Compound & Space group & Functional & Result \\
\hline
Co$_{2}$GeS$_{4}$ & Pmn2$_{1}$, orthorhombic & ML-r2SCAN+rVV10 and r2SCAN & frequency of the strongest IR mode 349 cm⁻¹ \\
BaIr$_{2}$P$_{2}$ & I4/mmm, tetragonal & ML-r²SCAN & lowest free-carrier plasma energy 3.7 eV \\
BeSnN2 & I-42d & ML-r²SCAN & maximum d$_{33}$ over all directions 1 pC/N \\
SeH$_{3}$MoNa$_{3}$O$_{7}$P$_{2}$ & P2$_{1}$/m, monoclinic & ML-r2SCAN+rVV10 shifted to the HSE06 gap & direct absorption onset at α = 1 μm⁻¹ 3.5 eV \\